Rough figures, taken from calculations and perturbed at random.

The table lists the approximate HSE06 + SOC electron barrier height shift for substitutional B on Si site 1 of plane 1, with 4 Si nearest neighbors, in sample 3 of an amorphous Ni0.50Si0.50 contact to Si as about 0.04 eV.
The approximate HSE06 + SOC functional places the conduction band offset ΔEc (positive if lower in GaAs) for GaAs/Al0.6875Ga0.3125As0.5625P0.4375 on GaAs(001) at 0.02 eV.
We report the approximate r2SCAN with HSE06 band edges n-type Schottky barrier for Si (001) contacted by NiSi2, with B segregation (remark: this method failed its lab check) as 0.97 eV.
Checked the approximate DFT-r2SCAN E(impurity at interface) − E(impurity in bulk Si) for Cu as an interstitial at the interface of Si0.75Ge0.25 on Si(110) (0.6×10¹⁴ per cm²) (remark: the alloy is an ordered stand-in) and got about -0.1 eV.
Density functional theory with approximate HSE06 + SOC puts the valence band offset ΔEv (positive if lower in Cd0.6875Mg0.3125Se) for the junction between HgCdS (Hg content 6.25%) and CdMgSe (Cd content 68.75%) grown on Hg0.0625Cd0.9375S(001) at -0.34 eV.
With the approximate DFT-HSE06 functional, the migration energy barrier Em parallel to the (0 0 1) plane for P migration by the vacancy mechanism in AlN (P63mc, wurtzite, on N's site, paired with a vacancy of N, charge +1) works out to 4.8 eV.
Result for Ru diffusing interstitially in rutile SnO2 (3+ charge state, unpaired electrons: 1) (remark: r2SCAN's barrier changed by -0.32 eV from the smaller supercell to the larger, so it may not be converged in the cell's size; If the spin changes on the way, to 3 unpaired electrons, the barrier in r2SCAN could be as low as 1.95 eV; If the spin changes on the way, to 3 unpaired electrons, the barrier in HSE06 could be as low as 2.03 eV), approximate DFT-r2SCAN level, 3D migration energy Em (upper bound): about 1.99 eV.
The approximate DFT-HSE06 functional places the metastable transition level ε(1-/2-) measured down from the CBM for a pair made of H at an interstitial site and F at an interstitial site in monoclinic HfO2 (P21/c, no. 14) (remark: F_i–H_i can rearrange into a lower defect) at about 2.48 eV.
